Surrogate-model predictions for materials that may not exist (not simulated directly).

At the ML-r²SCAN level, Ca3TeO4 in P2_1/m shows an estimated energy gap of 1.11 eV.

According to ML-r2SCAN+D4, AgBiLiSbS4 in Pmn2_1 has a formation energy per atom of -0.54 eV per atom.

According to ML-r2SCAN+rVV10 on a learned potential's paths, Va_{Cu} migration in Cu2CoGeAs3 in C2/m (path: the easiest) has a migration barrier of 0.88 eV.

At the ML-r2SCAN with HSE06 band edges level, a NbCr2/AlGaN2(0001) Schottky contact (remark: this method failed a lab check) shows an n-type Schottky barrier of 1.30 eV.

At the ML-r²SCAN level, amorphous lanthanum lead oxynitride (La0.74Pb0.26O0.548N0.548) (remark: a learned potential made the glass) shows a static dielectric constant of 26.9.

At the ML-r²SCAN level, Sr2BaAs2O8 in R-3m shows an effective mass (holes) of 4.3 m0.

According to ML-r2SCAN+rVV10, PdSr2Se in R-3m has a formation energy per atom of -1.37 eV per atom.

At the ML-r²SCAN level, a neutral N vacancy in Sr3VN3 in P63/m (N-rich) shows an energy of formation of 3.46 eV.